# Approximate values from a learned model

ML-r²SCAN shifted to the HSE06 gap run on Ca2Ti3O8 (space group Pnma, orthorhombic) finished: direct contribution to the absorption coefficient at 589 nm = 0.0 per μm
ML-r²SCAN+rVV10 shifted to the HSE06 gap run on YGaSe2 (space group R-3m, rhombohedral) finished: direct absorption onset at α = 1 μm⁻¹ = 2.62 eV
ML-r2SCAN meta-GGA run on Ca2HfMg2ZnGa4 (space group P-4m2, tetragonal) finished: CIELAB lightness = 79.7
ML-r2SCAN meta-GGA run on Ho8Cu8AuPb7 (space group Fmm2, orthorhombic) finished: width of the photon-energy range with hyperbolic dispersion = 0.000 eV
ML-r²SCAN+rVV10 shifted to the HSE06 gap run on C10H6CuN6O8 (space group P-1) finished: optical constant n at 589 nm = 1.84
ML-r²SCAN+U run on AsSnV2O6 (space group P1, triclinic), at T = 300 K finished: heat-capacity-weighted mean anharmonic linewidth relative to frequency (%) = 2.49
ML-r2SCAN meta-GGA run on Ti6Ir5Zr (space group Cmmm, orthorhombic) finished: wavelength of the reflectance dip = 413 nm
ML-r2SCAN meta-GGA run on Sr3Pt2Al4 (space group C2/m, monoclinic) finished: energy of the lowest-lying plasmon = 11.7 eV